Machine-learning estimates, not calculations

Q: What does estimated r²SCAN+rVV10 give for I41/amd ScVO4(100) on Fm-3m Mg2Ge(110)?
A: The work per unit area to separate the interface into two free surfaces is 1.3 J m-2.

Task: estimate the estimated r²SCAN+rVV10 result for F-43m CdSe(110) on Fm-3m ZrO2(110).
Answer: work per unit area to separate the interface into two free surfaces 0.7 J m-2

Task: estimate the estimated r²SCAN+rVV10 result for Fm-3m Au(111) on P42/mnm TaO2(110).
Answer: work per unit area to separate the interface into two free surfaces 1.3 J m-2

Task: estimate the estimated r²SCAN+rVV10 result for NiTe2 (0001) (P-3m1) with a LaRh (010) (Cmcm) overlayer.
Answer: work per unit area to separate the interface into two free surfaces 1.4 J m-2

Task: estimate the estimated r²SCAN+rVV10 result for NiO (100) (Fm-3m) with a FeNi3 (110) (Pm-3m) overlayer (remark: this method failed a lab check: work of separation).
Answer: work per unit area to separate the interface into two free surfaces 1.2 J m-2

Q: What does estimated r²SCAN+rVV10 give for Ti(0001) on Ta2C(01−12) (anti-CdI2 structure) (remark: this method has passed no lab check, and failed one on pairs that react)?
A: The reversible work per unit area to separate the interface into two free surfaces is 4.4 J m-2.

Q: What does estimated r²SCAN+rVV10 give for Mo5Si3 (110) (I4/mcm) with a HoTl (100) (Pm-3m) overlayer?
A: The work per unit area to separate the interface into two free surfaces is 3.5 J m-2.

Task: estimate the estimated r²SCAN+rVV10 result for HgI2 (001) (P42/nmc) with an YNi2 (100) (Fd-3m) overlayer (remark: this method failed a lab check: work of separation).
Answer: work per unit area to separate the interface into two free surfaces 2.1 J m-2

Task: estimate the estimated r²SCAN+rVV10 result for AgInO2 (01-12) (R-3m) with a V3Ge (110) (Pm-3n) overlayer (remark: this method failed a lab check: work of separation).
Answer: work per unit area to separate the interface into two free surfaces 3.5 J m-2

Q: What does estimated r²SCAN+rVV10 give for AuBr (001) (P42/ncm) with a FeB (210) (Pnma) overlayer (remark: this method failed a lab check: work of separation)?
A: The work per unit area to separate the interface into two free surfaces is 0.4 J m-2.

Q: What does estimated r²SCAN+rVV10 give for AlAs (100) (F-43m) with a KF (100) (Fm-3m) overlayer?
A: The work per unit area to separate the interface into two free surfaces is 0.7 J m-2.

Task: estimate the estimated r²SCAN+rVV10 result for Fm-3m Al(110) on R32 Ni3Se2(10-11).
Answer: work per unit area to separate the interface into two free surfaces 1.6 J m-2

Task: estimate the estimated r²SCAN+rVV10 result for Pd2Ge (10-10) (P-62m) with an Ir (111) (Fm-3m) overlayer.
Answer: work per unit area to separate the interface into two free surfaces 3.6 J m-2

Q: What does estimated r²SCAN+rVV10 give for P (010) (Cmce) with a Rb3AuO (110) (Pm-3m) overlayer?
A: The work per unit area to separate the interface into two free surfaces is 0.4 J m-2.

Q: What does estimated r²SCAN+rVV10 give for Pm-3m Ti3AlC(110) on Pm-3m ThRh3(111)?
A: The work per unit area to separate the interface into two free surfaces is 4.5 J m-2.

Task: estimate the estimated r²SCAN+rVV10 result for RuAl (100) (Pm-3m) with a LaMg2 (110) (Fd-3m) overlayer.
Answer: work per unit area to separate the interface into two free surfaces 4.2 J m-2

Q: What does estimated r²SCAN+rVV10 give for Cu3NbSe4 (110) (P-43m) with a NaCl (110) (Fm-3m) overlayer?
A: The work per unit area to separate the interface into two free surfaces is 0.6 J m-2.

Q: What does estimated r²SCAN+rVV10 give for Zr(0001) on Al-ended Ti2AlN(0001) (211 MAX structure) (remark: this method has passed no lab check, and failed one on pairs that react)?
A: The reversible work per unit area to separate the interface into two free surfaces is 3.4 J m-2.

Q: What does estimated r²SCAN+rVV10 give for the Pt (001)–LiCl (110) (rock salt type) interface (remark: this method failed a lab check: a work of adhesion's change between two substrates)?
A: The reversible work per unit area to separate the interface into two free surfaces is 0.7 J m-2.

Task: estimate the estimated r²SCAN+rVV10 result for K2SnCl6 (111) (Fm-3m) with a Sm2O2S (0001) (P-3m1) overlayer.
Answer: work per unit area to separate the interface into two free surfaces 0.6 J m-2

Task: estimate the estimated r²SCAN+rVV10 result for GaP (111)A (F-43m) with a SmSI (0001) (R-3m) overlayer.
Answer: work per unit area to separate the interface into two free surfaces 0.3 J m-2

Q: What does estimated r²SCAN+rVV10 give for P63/mmc MoS2(0001) on Pmn21 Ag3PS4(100)?
A: The work per unit area to separate the interface into two free surfaces is 0.3 J m-2.

Q: What does estimated r²SCAN+rVV10 give for TiO2 (101) (P42/mnm) with a Li2Te (111) (Fm-3m) overlayer?
A: The work per unit area to separate the interface into two free surfaces is 0.5 J m-2.

Q: What does estimated r²SCAN+rVV10 give for Ti5Se4 (110) (I4/m) with a NbN (100) (Fm-3m) overlayer?
A: The work per unit area to separate the interface into two free surfaces is 1.2 J m-2.